Machine-learning estimates, not calculations

- I-4 Zr3Te(100) on P4/nmm Ba2OTe(001): surrogate r2SCAN+rVV10 (remark: this method failed a lab check: work of separation) W$_{sep}$ 0.88 J/m^2
- Na (110) deposited on LiGaO$_{2}$ (010): surrogate r2SCAN+rVV10 (remark: this method failed a lab check: a work of adhesion's change between two substrates) W$_{sep}$ 0.93 J/m^2
- Sr$_{3}$V$_{2}$O$_{8}$ (01$\bar{1}$2) covered by ScRh$_{3}$ (110): surrogate r2SCAN+rVV10 (remark: this method failed a lab check: work of separation) W$_{sep}$ 1.54 J/m^2
- P63/m Nb3Te4(10-10) on Pm-3m LaPd3(110): surrogate r2SCAN+rVV10 W$_{sep}$ 1.95 J/m^2
- Fe$_{3}$O$_{4}$ (111) covered by Au (111): surrogate r2SCAN+rVV10 W$_{sep}$ 2.4 J/m^2
- R-3m PdCoO2(01-15) on Pnna GeAsSe(001): surrogate r2SCAN+rVV10 (remark: this method failed a lab check: work of separation) W$_{sep}$ 1.33 J/m^2
- cubic ZrO$_{2}$ (110) covered by In (001): surrogate r2SCAN+rVV10 (remark: this method failed a lab check: work of separation) W$_{sep}$ 0.78 J/m^2
- PrOBr (001) covered by Sc$_{2}$C (0001): surrogate r2SCAN+rVV10 (remark: this method failed a lab check: work of separation) W$_{sep}$ 0.87 J/m^2
- Cu$_{2}$CdSiSe$_{4}$ (110) covered by WSi$_{2}$ (101): surrogate r2SCAN+rVV10 (remark: this method failed a lab check: work of separation) W$_{sep}$ 0.95 J/m^2
- Fm-3m Yb(111) on I4/mcm Ni2B(101): surrogate r2SCAN+rVV10 W$_{sep}$ 3.4 J/m^2
- TbMg (100) covered by NiS (11$\bar{2}$0): surrogate r2SCAN+rVV10 W$_{sep}$ 3.79 J/m^2
- CaGeN$_{2}$ (110) covered by LuMg (100): surrogate r2SCAN+rVV10 (remark: this method failed a lab check: work of separation) W$_{sep}$ 3.3 J/m^2